Surrogate-model predictions

film of RuAl(100) (Pm-3m) on NbRuSb(110) (F-43m) | ML-predicted r2SCAN+rVV10 (remark: this method failed a lab check: work of separation) | work of separation (WoS): 4.4 J/m²
Pm-3m LaPd3(110) on Fm-3m LiBr(100) | ML-predicted r2SCAN+rVV10 (remark: this method failed a lab check: work of separation) | work of separation (WoS): 0.7 J/m²
rutile-structured OsO2(101)/Sc(0001) interface | ML-predicted r2SCAN+rVV10 (remark: this method has passed no lab check, and failed one on pairs that react) | interfacial cleavage energy: 5.8 J/m²
P-3m1 PtTe2(0001) on P6/mmm MgB2(10-10) | ML-predicted r2SCAN+rVV10 | work of separation (WoS): 1.4 J/m²
La(001) on WO2(100) (tugarinovite structure) | ML-predicted r2SCAN+rVV10 (remark: this method has passed no lab check, and failed one on pairs that react) | interfacial cleavage energy: 2.5 J/m²
Pm-3m TmAu(100) on Pm-3m LuPd(110) | ML-predicted r2SCAN+rVV10 | work of separation (WoS): 2.8 J/m²
film of Pt3Si(110) (C2/m) on TiH2(101) (I4/mmm) | ML-predicted r2SCAN+rVV10 | work of separation (WoS): 3.1 J/m²
film of TiSe(10-10) (P63/mmc) on MgWO4(11-1) (P2/c) | ML-predicted r2SCAN+rVV10 (remark: this method failed a lab check: work of separation) | work of separation (WoS): 1.1 J/m²
I41/amd TiO2(112) on Cmcm Gd3NbO7(010) | ML-predicted r2SCAN+rVV10 | work of separation (WoS): 1.7 J/m²
film of PtTe(0001) (R-3m) on TaN(11-20) (P-6m2) | ML-predicted r2SCAN+rVV10 | work of separation (WoS): 1.7 J/m²
rock salt-structured ZrC(110)/CuPd(110) interface | ML-predicted r2SCAN+rVV10 (remark: this method has passed no lab check, and failed one on pairs that react) | interfacial cleavage energy: 3.9 J/m²
film of PtTe(0001) (R-3m) on NbN(10-12) (P-6m2) | ML-predicted r2SCAN+rVV10 | work of separation (WoS): 2.1 J/m²
film of PtTe2(0001) (P-3m1) on NbRh3(110) (Pm-3m) | ML-predicted r2SCAN+rVV10 | work of separation (WoS): 2.2 J/m²
Pm-3m MgPd(100) on Pm-3n W(100) | ML-predicted r2SCAN+rVV10 | work of separation (WoS): 4.3 J/m²
film of LiZn(100) (Fd-3m) on Ca4Al6O13(100) (I-43m) | ML-predicted r2SCAN+rVV10 (remark: this method failed a lab check: work of separation) | work of separation (WoS): 1.2 J/m²
film of ScAl3(100) (Pm-3m) on CdS(10-10) (P63mc) | ML-predicted r2SCAN+rVV10 (remark: this method failed a lab check: work of separation) | work of separation (WoS): 1.1 J/m²
Al(111) on Ta2Si(101) (CuAl2 structure) | ML-predicted r2SCAN+rVV10 (remark: this method has passed no lab check, and failed one on pairs that react) | interfacial cleavage energy: 3.2 J/m²
P63/mmc Ru(10-10) on R-3m RbLuS2(0001) | ML-predicted r2SCAN+rVV10 (remark: this method failed a lab check: work of separation) | work of separation (WoS): 0.5 J/m²
P4/mbm Mo3B2(100) on P4/mmm FePt(101) | ML-predicted r2SCAN+rVV10 | work of separation (WoS): 4.2 J/m²
Fd-3m Ge(100) on Pm-3m CsPbBr3(100) | ML-predicted r2SCAN+rVV10 | work of separation (WoS): 0.5 J/m²
film of PtIn2(110) (Fm-3m) on NiSb2(101) (Pnnm) | ML-predicted r2SCAN+rVV10 | work of separation (WoS): 1.4 J/m²
film of ZrO2(110) (Pca21) on BaTiO3(100) (P4mm) | ML-predicted r2SCAN+rVV10 | work of separation (WoS): 1.9 J/m²
film of TiAl3(001) (I4/mmm) on LiGa(111) (Fd-3m) | ML-predicted r2SCAN+rVV10 | work of separation (WoS): 1.6 J/m²
film of Er(10-10) (P63/mmc) on Hf3AlN(021) (Cmcm) | ML-predicted r2SCAN+rVV10 | work of separation (WoS): 3.2 J/m²